Output of a DFT surrogate for materials that may not exist.

Task: estimate the ML-r²SCAN and HSE06 result for Y$_{3}$Gd$_{5}$O$_{12}$ (No. 24).
Answer: maximum longitudinal piezoelectric strain coefficient 0.0 pC/N